Approximate values from a learned model for materials that may not exist.

Nb(110) bonded to Pd2Si(11−21) (Fe2P type) by ML-r²SCAN+rVV10 (remark: this method failed a lab check) → contact angle 55 degrees
La(001) bonded to AlF3(01−12) (rhombohedral trifluoride type) by ML-r²SCAN+rVV10 (remark: this method failed a lab check) → contact angle 71 degrees